# Values estimated by a neural network (not calculations)

When the cubic strontium zirconate (100)/actinium oxybromide (001) interface is calculated with ML-r²SCAN+rVV10 with HSE06 band edges, the valence-band offset (SrZrO$_{3}$ minus AcOBr) is 1.9 eV.

When V$_{\mathrm{S}}$ in YSc$_{3}$GaAg$_{3}$S$_{9}$ [C2/m, #12] is calculated with ML-HSE06 (remark: further charges may be stable), the transition level ε(0/+1) measured from the VBM is 1.3 eV.